Learned estimates of DFT results for possibly hypothetical materials (not calculations):

formula & space group & theory & remark & result \\
\hline
glassy Se-As-In (30 at.% As and 11 at.% In, balance Se) & - & ML-r²SCAN with HSE06's shift & a learned potential made the glass; this method failed a lab check & estimated Tauc gap 1.5 eV \\
glassy titanium tantalum oxide (Ti0.84Ta0.16O2.08) & - & ML-r²SCAN with HSE06's shift & a learned potential made the glass; this method failed a lab check & estimated Tauc gap 4.1 eV \\
K3SiTe3 & C2/m & ML-DFT (r2SCAN) & - & mean lattice thermal conductivity with one isotope of each element at 300 K by the Boltzmann equation in r2SCAN 0.5 W/(m K) \\
Sn2TiGeO8 & I-42m & ML-DFT (r2SCAN) & - & static permittivity 24 \\